Estimated by a model fitted to DFT

ML-estimated r2SCAN+rVV10 gives P42/mnm RuO2(110) on Ccce AuSn4(010) a work of separation of 1.9 J/m².
ML-estimated r2SCAN+rVV10 predicts that half-Heusler YNiSb(110) on a chalcopyrite AgInTe2(110) substrate has a work of separation of 1.7 J/m².